1. LaLuO3/SrHfO3 on LaScO3(001): an ML model of a dielectric-dependent hybrid with spin–orbit coupling (remark: this method failed a lab check) band offset CBM(second layer) − CBM(first layer) -1.11 eV
2. V3Ir/AlGaN2(0001) interface: ML-r2SCAN specific interface energy γi 1.32 J/m^2
3. Ba3Nd4Sn3B2O18 in R-3: ML-r2SCAN (remark: 4f levels left out) estimated band gap Eg 4.16 eV
4. MoC(11-20) deposited on ilmenite-type CaSnO3(01-12): ML-r2SCAN+rVV10 with HSE06 band edges (remark: this method failed a lab check) Ec − EF at the interface 0.85 eV
5. BeCdSe2 in R3m: ML-r2SCAN and r2SCAN+rVV10 high-frequency relative permittivity 6.16
6. Mg4Fe2Co2NiGe8Pt in I4/mmm: ML-r2SCAN compression modulus 110 GPa
7. CrCo on amorphous ZrO2: ML-r2SCAN (remark: a learned potential made the glass; this method failed a lab check) EWF 4.24 eV
8. Hf2Be3Zn3Pd in P-1: ML-r2SCAN+rVV10 G 78 GPa
9. CuCeO3 in Pna21: ML-r2SCANh (remark: without LO-TO splitting) highest optical phonon frequency at Γ 648 cm^-1
10. Cs3GaO3 in P21/c, (010) surface, from the bulk band edges: ML-HSE06 ionization potential 3.36 eV
11. Cu5Ge2Te7 in C2: ML-r2SCAN+rVV10 G 23.4 GPa
12. Y3ONTe2 in C2/m, O-on-Te antisite defect: ML-r2SCAN with HSE06 band edges (remark: further charges may be stable) trap level Et − Ev (+/0) 0.14 eV
13. BeZnSi2As5P in I-4, Zn-site Li: an ML model of the study of a defect (r2SCAN, against HSE06's band edges) (remark: further charges may be stable) mid-gap defect formation energy in the most favourable chemical-potential limit 0.38 eV
14. BaSe3O9 in P21/m, (001) surface: an ML model of the study of adsorption in HSE06+D4 (starting from r2SCAN's structures) energy change on sulfur adsorption using the HSE06 hybrid functional with Grimme's D4 dispersion 1.36 eV
15. Rb6Sn2Hg3GeTe12 in I-42m: ML-r2SCAN compression modulus 17.0 GPa
16. Zn0.3125Cd0.6875Se–Al0.875Ga0.125As0.0625Sb0.9375 heterointerface, (001) orientation, at the in-plane lattice constant of InAs: ML-HSE06 with spin–orbit coupling (remark: this method failed a lab check) band offset VBM(first layer) − VBM(second layer) -1.11 eV
17. Ba4Ti3O10(1 0 0) surface in Cmce, from the bulk band edges: ML-r2SCAN ionization potential 5.43 eV
18. CsAg2VO4 in I-42d: ML-r2SCAN+rVV10 G 13.3 GPa
19. K2YHo2ScO7 in R-3m: ML-r2SCAN+rVV10 CBM effective mass 0.88 mₑ
20. Ba4ZnSi2N6 in P21: ML-HSE06 formation enthalpy -0.86 eV per atom
21. LiHfTiP3O12 in R-3c, at 300 K: ML-r2SCAN lattice contribution to thermal conductivity in the isotopically pure limit 1.64 W m⁻¹ K⁻¹
22. non-crystalline Ge44Sb8Se48 (at.%): ML-r2SCAN+rVV10 (remark: a learned potential made the glass) elastic modulus 30.0 GPa
23. P4mm BaTiO3(100) on I4/mmm BaO2(001): ML-r2SCAN+rVV10 (remark: this method failed a lab check) work of separation W_sep 1.05 J/m^2
24. Fm-3m TiC(100) on P4/nmm NdOBr(001), fit 2: ML-r2SCAN+rVV10 (remark: this method failed a lab check) work of separation W_sep 0.29 J/m^2